Surrogate-model predictions for known or invented materials (not simulated directly)

Calculations on Au1 Ir1 Ni2 in R3̄m, #166 with ML-DFT (r2SCAN) yield an imaginary part of the dielectric constant at a wavelength of 633 nm of 23.7.
With ML-r²SCAN+rVV10, we obtain for As1 Ge1 Sc2 in Cmcm, #63 an imaginary part of the dielectric constant at a wavelength of 633 nm of 13.7.
Calculations on Ag2 Ca3 Ir4 Nb3 V1 in Pmm2, #25 with ML-DFT (r2SCAN) yield an imaginary part of the dielectric constant at a wavelength of 633 nm of 19.7.
Calculations on Ba1 Bi2 Cd1 H1 in I4̄m2, #119 with ML-r²SCAN+rVV10 yield an imaginary part of the dielectric constant at a wavelength of 633 nm of 11.0.
With ML-DFT (r2SCAN), we obtain for Co1 Hf1 Ru1 Sc1 in F4̄3m, #216 an imaginary part of the dielectric constant at a wavelength of 633 nm of 18.4.
Calculations on Rh3 S4 Si1 in P1̄, #2 with ML-DFT (r2SCAN) yield an imaginary part of the dielectric constant at a wavelength of 633 nm of 13.8.
With ML-DFT (r2SCAN), we obtain for ordered Sr₀.₈Ca₀.₂Ni in P4/mmm, #123 an imaginary part of the dielectric constant at a wavelength of 633 nm of 11.4.
With ML-DFT (r2SCAN), we obtain for Co3 Mg4 Pd1 in P4/mmm, #123 an imaginary part of the dielectric constant at a wavelength of 633 nm of 18.1.
With ML-DFT (r2SCAN), we obtain for Mg4Ag3Al in P4/mmm an imaginary part of the dielectric constant at a wavelength of 633 nm of 20.0.
Calculations on MnAl4ZnCu5Ge in P4/mmm with ML-DFT (r2SCAN) yield an imaginary part of the dielectric constant at a wavelength of 633 nm of 26.6.
Calculations on Ca3Mg3Ga6Rh4Au2 in P-1 with ML-DFT (r2SCAN) yield an imaginary part of the dielectric constant at a wavelength of 633 nm of 14.4.
Calculations on La1 Si2 Sr1 Zn2 in P3̄m1, #164 with ML-DFT (r2SCAN) yield an imaginary part of the dielectric constant at a wavelength of 633 nm of 17.0.
With ML-DFT (r2SCAN), we obtain for La6 Mg12 Nb1 Ni3 Pd4 Zn2 in P3m1, #156 an imaginary part of the dielectric constant at a wavelength of 633 nm of 17.6.
Calculations on Au3 Sc2 Si1 in Fmmm, #69 with ML-DFT (r2SCAN) yield an imaginary part of the dielectric constant at a wavelength of 633 nm of 15.7.
Calculations on Bi2 Mg1 Pd1 in P4/nmm, #129 with ML-r²SCAN+rVV10 yield an imaginary part of the dielectric constant at a wavelength of 633 nm of 13.0.
With ML-DFT (r2SCAN), we obtain for Cu1 Ge3 Ir4 Y2 in P4̄m2, #115 an imaginary part of the dielectric constant at a wavelength of 633 nm of 20.2.
With ML-DFT (r2SCAN), we obtain for Ca1 Ga9 Sr2 in R3̄m, #166 an imaginary part of the dielectric constant at a wavelength of 633 nm of 23.5.
Calculations on Co3 Cu7 Ge28 Ir7 Sc14 Zr7 in I4/m, #87 with ML-DFT (r2SCAN) yield an imaginary part of the dielectric constant at a wavelength of 633 nm of 20.7.
Calculations on B2 DyZn with ML-DFT (r2SCAN) yield an imaginary part of the dielectric constant at a wavelength of 633 nm of 19.2.
With ML-DFT (r2SCAN), we obtain for C1 Co1 Y4 in Pmmn, #59 an imaginary part of the dielectric constant at a wavelength of 633 nm of 16.1.
With ML-DFT (r2SCAN), we obtain for Ir1 Pt1 Sr1 Y1 in Pmmm, #47 an imaginary part of the dielectric constant at a wavelength of 633 nm of 15.9.
With ML-DFT (r2SCAN), we obtain for Li4Ag4In in R-3m an imaginary part of the dielectric constant at a wavelength of 633 nm of 4.7.
With ML-DFT (r2SCAN), we obtain for Pd1 Pt4 Ti1 in F4̄3m, #216 an imaginary part of the dielectric constant at a wavelength of 633 nm of 37.2.
Calculations on Ag9 Cu3 Pd3 Y2 Zn3 in Pnma, #62 with ML-DFT (r2SCAN) yield an imaginary part of the dielectric constant at a wavelength of 633 nm of 11.8.